Pnma BaBr2(101) on P42/nmc HfO2(101)
functional: ML-r²SCAN+rVV10 with HSE06 band edges
valence offset (film less substrate): 0.8 eV

monoclinic HfTe3(001) on cubic SiC2N4(110), fit 2
functional: ML-r²SCAN+rVV10
remark: this method failed a lab check
work of separation: 0.1 J/m²

Fm-3m ScS(100) on Ia-3 Y2O3(110)
functional: ML-r²SCAN+rVV10 with HSE06 band edges
remark: this method failed a lab check
electron barrier: 1.0 eV

LaNi3PtB (P6/mmm), (10-12) surface
functional: ML-r2SCAN
surface energy: 1.7 J/m²